| Compound | Symmetry | Case | Method | Result |
|---|---|---|---|---|
| Y16Ti9Si3O48 | P1 | - | ML-r²SCAN | directionally averaged lattice thermal conductivity κl at room temperature for a monoisotopic composition (Peierls–Boltzmann equation, r2SCAN) 2.67 W/m·K |
| Si5O4Se6 | P4/mnc | at 300 K | ML-r²SCAN | lattice thermal conductivity without isotope scattering 2.04 W/m·K |
| BeSiN2 | Pm | temperature: 300 | ML-r²SCAN | directionally averaged lattice thermal conductivity κl at room temperature for a monoisotopic composition (Peierls–Boltzmann equation, r2SCAN) 198 W/m·K |
| HgZnMgTe2S | Cmce | evaluated at temperature T = 300 K | ML-r2SCAN+rVV10 | lattice thermal conductivity without isotope scattering 0.91 W/m·K |
| Y2S3 | P2_1/m | evaluated at temperature T = 300 K | ML-r²SCAN | lattice thermal conductivity without isotope scattering 3.3 W/m·K |
| CuRbSe4 | P2_12_12_1 | evaluated at temperature T = 300 K | ML-r²SCAN | lattice thermal conductivity without isotope scattering 0.60 W/m·K |
| BiAl2CON | R-3m | at 300 K | ML-r²SCAN | lattice thermal conductivity without isotope scattering 26.4 W/m·K |
| SrCaRaP2 | Cm | at 300 K | ML-r2SCAN+rVV10 | lattice thermal conductivity without isotope scattering 1.46 W/m·K |
| Al6Mg7Sb4Te22 | Pm | - | ML-r2SCAN+rVV10 | directionally averaged lattice thermal conductivity κl at room temperature for a monoisotopic composition (Peierls–Boltzmann equation, r2SCAN) 1.27 W/m·K |
| Al2SiSe | I-42d | temperature: 300 | ML-r²SCAN | directionally averaged lattice thermal conductivity κl at room temperature for a monoisotopic composition (Peierls–Boltzmann equation, r2SCAN) 20.7 W/m·K |
| SrCoSe2O8 | P-1 | evaluated at temperature T = 300 K | ML-r²SCAN | lattice thermal conductivity without isotope scattering 1.38 W/m·K |
| MoZnCaO5 | C2/m | - | ML-r²SCAN | directionally averaged lattice thermal conductivity κl at room temperature for a monoisotopic composition (Peierls–Boltzmann equation, r2SCAN) 2.06 W/m·K |
| Fe2Se3 | Imm2 | temperature: 300 | ML-r²SCAN | directionally averaged lattice thermal conductivity κl at room temperature for a monoisotopic composition (Peierls–Boltzmann equation, r2SCAN) 3.8 W/m·K |
| TaScSr2S6 | P2_1/c | - | ML-r²SCAN | directionally averaged lattice thermal conductivity κl at room temperature for a monoisotopic composition (Peierls–Boltzmann equation, r2SCAN) 1.74 W/m·K |
| USrBa2O6 | P2_1/c | evaluated at temperature T = 300 K | ML-r²SCAN | lattice thermal conductivity without isotope scattering 1.55 W/m·K |
| MnCuYTe3 | Cmcm | - | ML-r2SCAN+rVV10 | directionally averaged lattice thermal conductivity κl at room temperature for a monoisotopic composition (Peierls–Boltzmann equation, r2SCAN) 1.56 W/m·K |